Machine-learning estimates, not calculations

- LaPb₃(110) (Pm3̄m) grown on Nb₃S₄(101̄0) (P6₃/m): ML-r2SCAN+rVV10 work per unit area to separate the interface into two free surfaces 1.6 J m-2
- Hf(101̄1) (P6₃/mmc) grown on Si(111) (Fd3̄m): ML-r2SCAN+rVV10 (remark: this method failed a lab check: work of separation) work per unit area to separate the interface into two free surfaces 3.5 J m-2
- V₃B₄(112) (Immm) grown on Zr₂Ni(211) (I4/mcm): ML-r2SCAN+rVV10 work per unit area to separate the interface into two free surfaces 4.4 J m-2
- P63/mcm Ti5Si3(10-11) on R-3m Ge4As2Te7(0001): ML-r2SCAN+rVV10 (remark: this method failed a lab check: work of separation) work per unit area to separate the interface into two free surfaces 1.9 J m-2
- I41md NbP(001) on P21/m TaS3(10-2): ML-r2SCAN+rVV10 work per unit area to separate the interface into two free surfaces 2.8 J m-2
- CoGa(110) (Pm3̄m) grown on WS₂(0001) (P6₃/mmc): ML-r2SCAN+rVV10 (remark: this method failed a lab check: work of separation) work per unit area to separate the interface into two free surfaces 0.6 J m-2
- Cu₂SnTe₃(010) (Imm2) grown on TaNi₂(112) (I4/mmm): ML-r2SCAN+rVV10 work per unit area to separate the interface into two free surfaces 2.4 J m-2
- Cu₂CdSnTe₄(101) (I4̄2m) grown on Bi₂Te₂Se(0001) (R3̄m): ML-r2SCAN+rVV10 work per unit area to separate the interface into two free surfaces 0.3 J m-2
- Zr₅Te₆(101̄0) (P3̄m1) grown on MoTe₂(0001) (P6₃/mmc): ML-r2SCAN+rVV10 (remark: this method failed a lab check: work of separation) work per unit area to separate the interface into two free surfaces 0.2 J m-2
- K₃As(0001) (P6₃/mmc) grown on SnF₄(001) (I4/mmm): ML-r2SCAN+rVV10 work per unit area to separate the interface into two free surfaces 1.4 J m-2
- Ru₅Si₃(010) (Pbam) grown on ScRh₃(100) (Pm3̄m): ML-r2SCAN+rVV10 work per unit area to separate the interface into two free surfaces 4.4 J m-2
- HoRh(110) (Pm3̄m) grown on LaCu₂(101̄1) (P6/mmm): ML-r2SCAN+rVV10 work per unit area to separate the interface into two free surfaces 2.4 J m-2
- Pd₇Se₂(001) (P2₁/c) grown on Hf₃Ge(100) (P4₂/n): ML-r2SCAN+rVV10 work per unit area to separate the interface into two free surfaces 4.3 J m-2
- SrHCl(001) (P4/nmm) grown on SrBi₂Ta₂O₉(100) (Cmc2₁): ML-r2SCAN+rVV10 work per unit area to separate the interface into two free surfaces 0.5 J m-2
- Ta-terminated ε-TaN-type TaN(0001)–V(110) interface: ML-r2SCAN+rVV10 (remark: this method has passed no lab check, and failed one on pairs that react) reversible work per unit area to separate the interface into two free surfaces 5.5 J m-2
- PrHg(100) (Pm3̄m) grown on ZrRu(100) (Pm3̄m): ML-r2SCAN+rVV10 work per unit area to separate the interface into two free surfaces 3.7 J m-2
- Mg(0001) on MgB2(10−11) (aluminium diboride structure): ML-r2SCAN+rVV10 (remark: this method has passed no lab check, and failed one on pairs that react) reversible work per unit area to separate the interface into two free surfaces 1.8 J m-2
- NbPd₃(001) (I4/mmm) grown on Hf₂Ge(112) (I4/mcm): ML-r2SCAN+rVV10 work per unit area to separate the interface into two free surfaces 4 J m-2
- Na(110) (Im3̄m) grown on V₃B₄(110) (Immm): ML-r2SCAN+rVV10 work per unit area to separate the interface into two free surfaces 1.5 J m-2
- Pd(110) (Fm3̄m) grown on Ba₃SnO(100) (Pm3̄m): ML-r2SCAN+rVV10 work per unit area to separate the interface into two free surfaces 3.1 J m-2
- P21/c Co2Al9(001) on Pm-3m PbTiO3(100): ML-r2SCAN+rVV10 (remark: this method failed a lab check: work of separation) work per unit area to separate the interface into two free surfaces 2.3 J m-2
- Ga₄GeO₈(001) (C2/m) grown on ZnO(0001)B (P6₃mc): ML-r2SCAN+rVV10 work per unit area to separate the interface into two free surfaces 1.7 J m-2
- Pt₂Ge(112̄1) (P6̄2m) grown on HfIr₃(111) (Pm3̄m): ML-r2SCAN+rVV10 work per unit area to separate the interface into two free surfaces 3.8 J m-2
- InS(010) (Pnnm) grown on BP(110) (F4̄3m): ML-r2SCAN+rVV10 work per unit area to separate the interface into two free surfaces 1.9 J m-2